# Learned estimates of DFT results for materials that may not exist

[ML-DFT-r2SCAN] Ge1 Li4 Mg2 Se2 (space group P3̄m1, No. 164): modulus of rigidity = 32.6 GPa